Machine-learning estimates, not calculations

With estimated r²SCAN+rVV10, we obtain for a dicobalt boride (110) [I4/mcm]/niobium triselenide (001) [P21/m] stack a work of separation of 2.46 J m⁻².